ML-r2SCAN gives the (21-31) surface of Cu4S3 (R-3m) an E<sub>ad</sub> of H using r²SCAN of -0.29 eV. an ML model of the study of adsorption in HSE06+D4 (starting from r²SCAN's structures) predicts that the Mg<sub>2</sub>MnSn<sub>2</sub>O<sub>8</sub>(100) surface (C2/m) has an adsorption energy E<sub>ads</sub> of CO calculated using HSE06 with the D4 dispersion correction of -0.32 eV. ML-RPBE gives the (10-1) surface plane of ZnMoO<sub>4</sub> (zinc molybdate) (P2/m) an energy of adsorption of CH<sub>3</sub> (GGA-RPBE) of 1.18 eV. an ML model of the study of adsorption in HSE06 (starting from r²SCAN's structures) predicts that the CoRhAu<sub>2</sub>(100) surface (P2<sub>1</sub>/c) has a hydrogen adsorption energy calculated with the HSE06 hybrid functional of -0.03 eV. ML-r2SCAN gives the (011) surface of SiP2 (Pnnm) an E<sub>ad</sub> of H using r²SCAN of -0.02 eV. ML-RPBE gives the CaLa<sub>2</sub>Au<sub>6</sub>(10-11) surface (P6/mmm) a DFT-RPBE adsorption energy E<sub>ads</sub> of N of 0.06 eV. ML-r2SCAN predicts that the LaIr<sub>2</sub>Si<sub>2</sub>(110) surface (I4/mmm) has a ΔE<sub>ads</sub>(CH<sub>3</sub>) at the r²SCAN level of 0.18 eV. ML-r2SCAN predicts that the (001) surface of Ba2Pd2As (C2/m) has a ΔE<sub>ads</sub>(CH<sub>3</sub>) at the r²SCAN level of 0.39 eV. ML-RPBE predicts that the (010) surface of ScCo2 (Cmcm) has a DFT-RPBE adsorption energy E<sub>ads</sub> of S of -2.88 eV. ML-r2SCAN predicts that the Mn<sub>2</sub>Co<sub>2</sub>Si<sub>4</sub>B(11-20) surface (P6<sub>3</sub>mc) has a ΔE<sub>ads</sub>(OH) at the r²SCAN level of -1.10 eV. an ML model of the study of adsorption in HSE06 (starting from r²SCAN's structures) gives the (110) surface of TmPd2La (Fm-3m) a sulfur adsorption energy calculated with the HSE06 hybrid functional of -2.71 eV. ML-RPBE gives the Ni<sub>3</sub>GeSe<sub>5</sub>(101) surface (P2/m) a DFT-RPBE adsorption energy E<sub>ads</sub> of H of 0.11 eV.